Neural-network predictions for materials that may not exist (not calculations):

When monoclinic O14OsRu3Ti2 (P2/c) is calculated with ML-r2SCAN+rVV10, the estimated band gap Eg is 0.00 eV.